Predictions of a model fitted to DFT for materials that may not exist (not simulated directly)

ML-r2SCAN gives ZnAu2F8 (P4/mcc) a static dielectric constant κ of 5.00.
ML-r2SCAN gives BaSc8Ti6PdO27 (P-1) a static dielectric constant κ of 35.2.
ML-r2SCAN predicts that SrNi2MoN4 (Pmn21) has a static dielectric constant κ of 14.9.
ML-r2SCAN+U and HSE06 gives CaMn3(P2O7)2 (P2_1/c) a static dielectric constant κ of 8.5.
ML-r2SCAN and HSE06 gives CdBeSi2N4 (I-4) a static dielectric constant κ of 9.7.
ML-r2SCAN gives Rb3Tl2F9 (P6_3/mmc) a static dielectric constant κ of 8.1.
ML-r2SCAN+rVV10 and HSE06 gives TlGdTe2 (R-3m) a static dielectric constant κ of 19.7.
ML-r2SCAN and HSE06 predicts that SrGeTe2 (R-3m) has a static dielectric constant κ of 85.
ML-r2SCAN and r2SCAN+rVV10 predicts that SbAsSi2 (Cm) has a static dielectric constant κ of 10.5.
ML-PBEsol+U predicts that Rb2SnB2Cl2F6 (P2_1/c) has a static dielectric constant κ of 8.4.
ML-r2SCAN gives Ce10H25C15N3O2 (C2) a static dielectric constant κ of 16.0.
ML-r2SCAN predicts that Ba2ZrO5 (I4mm) has a static dielectric constant κ of 16.5.
ML-r2SCAN gives Ca2Ac5Mg3I5O30 (P312) a static dielectric constant κ of 12.3.
ML-r2SCAN predicts that SrCu2S2 (P-3m1) has a static dielectric constant κ of 12.9.
ML-r2SCAN predicts that K2HAsGe4·6H2O (Cc) has a static dielectric constant κ of 6.19.
ML-r2SCAN predicts that calcium tungsten oxide (Pbcn) has a static dielectric constant κ of 12.0.
ML-B3LYP gives Al4Pd3PtN8 (P-1) a static dielectric constant κ of 16.6.
ML-r2SCAN predicts that MgGa3SiAs5 (P2_1) has a static dielectric constant κ of 12.4.
ML-r2SCAN+U and HSE06 predicts that YCu2O4 (C2/c) has a static dielectric constant κ of 12.0.
ML-r2SCANh predicts that PbTa2V2O11 (R-3m) has a static dielectric constant κ of 35.6.
ML-r2SCAN and r2SCAN+rVV10 predicts that ZnAl4O7 (Pmn2_1) has a static dielectric constant κ of 5.72.
ML-r2SCAN and r2SCAN+rVV10 gives Cs9SbTe3 (P4/mmm) a static dielectric constant κ of 9.1.
ML-r2SCAN and HSE06 predicts that Al7FeSi4Hg4O24 (P2/c) has a static dielectric constant κ of 9.5.
ML-r2SCAN predicts that Nb3AgSn2P2O15 (C2/m) has a static dielectric constant κ of 28.8.